Machine-learning estimates, not calculations

- Al(111) on Ta-ended TaN(0001) (tungsten carbide structure): ML-predicted r2SCAN+rVV10 (remark: this method has passed no lab check, and failed one on pairs that react) work of separation 4.42 J/m²
- P42/n Zr3Si(100) on Pnma Cs2S(100): ML-predicted r2SCAN+rVV10 (remark: this method failed a lab check: work of separation) work of separation 0.94 J/m²
- Ti (0001) (P63/mmc) covered by LaMg2 (111) (Fd-3m): ML-predicted r2SCAN+rVV10 work of separation 2.58 J/m²
- Sc (0001) coating on B-terminated aluminium diboride-type ScB2 (0001): ML-predicted r2SCAN+rVV10 (remark: this method has passed no lab check, and failed one on pairs that react) work of separation 7.32 J/m²